Surrogate-model predictions

wurtzite GaN, Be_Ga-Hf_Ga pair by ML-estimated HSE06 -> reaction energy gain for Be_Ga(-1) + Hf_Ga(+1) → Be_Ga–Hf_Ga(0) 0.59 eV